However they are worded, all statements below give machine-learned estimates of the named method's results, not calculations or measurements. Some random noise has been added.

Q: What is the ML-predicted r2SCAN+rVV10 relaxed separation energy per unit area for Mo (110) on Mo-terminated Mo2B (001) (CuAl2 structure) with 4.9e14 S atoms per square centimetre between them (remark: this method has passed no lab check, and failed one on pairs that react)? A: 3.12 J/m2.
Checked the ML-predicted r²SCAN relaxed work of separation (cost per unit area of detaching the film, with the impurity on the more favourable face) for the Sb (0001)/Mo-terminated Mo3Si (001) (A15 structure) junction incorporating 9.5e14 O atoms per square centimetre (remark: not checked against measurements) and got 0.29 J/m2.
Property: interfacial work of separation (both surfaces relaxed, impurity retained by the one that binds it more strongly); system: a layer of Sc (0001) on a substrate of W2C (111) (ζ-Fe2N structure) with P at a coverage of 1.21 ML sandwiched between them (remark: this method has passed no lab check, and failed one on pairs that react); ML-predicted r2SCAN+rVV10 value: 1.6 J/m2.
The ML-predicted r2SCAN+rVV10 prediction for the interfacial work of separation of the Sn (100)/Ni2Si (210) (Co2Si structure) interface with B at 1.07 monolayer coverage (remark: this method has passed no lab check, and failed one on pairs that react) is 1.2 J/m2.
Going by ML-predicted r²SCAN, the relaxed work of separation for Rh (001)/PtCoO2 (01-12) (delafossite structure) with B at 0.58 monolayer coverage between film and substrate (remark: not checked against measurements) should be about 2.1 J/m2.
